Zn<sub>9</sub>Mn<sub>3</sub>(SbO<sub>4</sub>)<sub>8</sub> (P-1, triclinic) was studied in ML-r2SCAN+U, where its hole DOS mass m<sub>dh</sub> equals 9.2 mₑ.

Within ML-DFT (r2SCAN), SrLa2Y3Si12Pd12 (Cmm2) is found to have a lowest plasmon energy ħω_pl of 15.3 eV.

Within ML-DFT (r2SCAN), SrGa2AgPt (I4/mmm) is found to have an unscreened free-carrier plasma energy ħω_p of 5.38 eV.

Within ML-r2SCAN+rVV10, La<sub>13</sub>MnZn<sub>2</sub>Bi<sub>6</sub> (P1, triclinic) is found to have an atomization energy per atom of 4.25 eV per atom.

RuSb4F2 (C2/m) was studied in ML-r2SCAN+rVV10 shifted to the HSE06 gap, where its birefringence in the long-wavelength limit equals 0.52.

ZrFe3Al4 (Cmcm) was studied in ML-DFT (r2SCAN), where its root-mean-square Fermi velocity equals 2.69 ×10⁵ m/s.

Ba<sub>3</sub>Au<sub>9</sub>Zn<sub>2</sub> (Immm, orthorhombic) was studied in ML-DFT (r2SCAN), where its solar absorptivity of the opaque material equals 40.7 %.

LaAg<sub>4</sub>Si<sub>2</sub> (Cmmm, orthorhombic) was studied in ML-DFT (r2SCAN), where its avg. Im ε<sub>inter</sub> for λ from 800 to 2500 nm equals 26.0.

Within ML-DFT (r2SCAN), CaAuScS<sub>3</sub> (P2<sub>1</sub>/m, monoclinic) is found to have a mass-specific isochoric heat capacity at 298 K of 0.365 kJ/(kg K).

Within ML-DFT (r2SCAN), PdAgP (P2<sub>1</sub>/c, monoclinic) is found to have a ρ × λ (worst axis) of 34.4 ×10⁻¹⁶ Ω m².

Within ML-DFT (r2SCAN), Co<sub>8</sub>Ni<sub>2</sub>Au (C2/m, monoclinic) is found to have a root-mean-square Fermi velocity of 4.44 ×10⁵ m/s.

Within ML-r2SCAN+rVV10, LiTl<sub>2</sub>PaTe<sub>4</sub> (P2/m, monoclinic) is found to have a predicted lowest direct bandgap including spin-orbit interaction of 0.43 eV.

Within ML-r2SCAN shifted to the HSE06 gap, melilite-type Er<sub>2</sub>Be<sub>2</sub>SiO<sub>7</sub> (remark: 4f levels left out) is found to have a predicted absorption onset relative to the band gap of 0.153 eV.

Ca<sub>8</sub>La<sub>3</sub>Zr<sub>21</sub>Ir<sub>8</sub> (P2<sub>1</sub>/m, monoclinic) was studied in ML-DFT (r2SCAN), where its root-mean-square Fermi velocity equals 1.93 ×10⁵ m/s.

Within ML-DFT (r2SCAN), C14 Laves phase YRe<sub>2</sub> is found to have a ρ × λ (worst axis) of 14.6 ×10⁻¹⁶ Ω m².

Within ML-DFT (r2SCAN), V<sub>6</sub>Fe<sub>2</sub>N (P-62m, hexagonal) is found to have an avg. Im ε<sub>inter</sub> for λ from 800 to 2500 nm of 52.4.

Within ML-DFT (r2SCAN), Zr<sub>8</sub>OsW<sub>15</sub>O<sub>64</sub> (R3, rhombohedral) is found to have a ΔE to next CB (same spin) of 0.13 eV.

Within ML-DFT (r2SCAN), CrAgAl<sub>2</sub> (I4/mmm, tetragonal) is found to have a magnon energy bandwidth of 297 meV.

Within ML-DFT (r2SCAN), SmNbSe2 (R-3m) is found to have a ρ × λ (worst axis) of 26.6 ×10⁻¹⁶ Ω m².

A neutral V<sub>Al</sub> center in Mg<sub>4</sub>Al<sub>13</sub> (C2/m, monoclinic) (aluminum-rich environment) was studied in ML-DFT (r2SCAN), where its unrelaxed defect formation energy equals 0.68 eV.

Within ML-r2SCAN+rVV10, K<sub>2</sub>NaInSb<sub>2</sub> (Ibam, orthorhombic) (T = 300 K) is found to have a lattice contribution to the thermal diffusivity of 1.20 mm²/s.

Tl<sub>2</sub>Te<sub>3</sub> (Fddd, orthorhombic) was studied in ML-r2SCAN+rVV10, where its longitudinal wave velocity equals 2.21 km/s.

Within ML-r2SCAN+U+rVV10, RbMnI<sub>3</sub> (R-3m, rhombohedral) is found to have a Debye characteristic temperature from the first moment of the phonon spectrum of 150 K.

Ni9Si4B2 (I-42m) was studied in ML-DFT (r2SCAN), where its small-sphere absorption in water over the 700–1350 nm range equals 5.34 μm²/μm³.

Nb (110) on CrSBr (001) was studied in ML-r2SCAN+rVV10, where its interface dipole (ID) equals -0.73 eV.

Within ML-DFT (r2SCAN), Ni5PtAl4 (P4/mmm) is found to have a C<sub>66</sub> of 126.5 GPa.

Within ML-r2SCAN+rVV10, La<sub>6</sub>As<sub>5</sub>Fe (C2/m, monoclinic) is found to have a Young's modulus of 99 GPa.

Within ML-DFT (r2SCAN), Y2Hf6ZnGa10Fe (P-62m) is found to have a bulk-to-shear modulus ratio of 1.58.

Within ML-DFT (r2SCAN), MgCr<sub>4</sub>Au<sub>5</sub> (P-1, triclinic) is found to have a ρ<sub>calc</sub> of 12.2 g/cm³.

Within ML-DFT (r2SCAN), HgCo(SCN)<sub>4</sub> (R-3m, rhombohedral) is found to have a normalized volume derivative of the magnetic moment, (V/M)(dM/dV) of 0.05.

Within ML-DFT (r2SCAN), Sn(AsO4)F (Pnma) is found to have a frequency of the strongest IR mode of 836 cm⁻¹.

Within ML-hybrid DFT (HSE06), Cd on Rh's site in CdRh2Se4 (Fd-3m) (remark: further charges may be stable) is found to have a (−/0) acceptor level below the conduction band of 1.00 eV.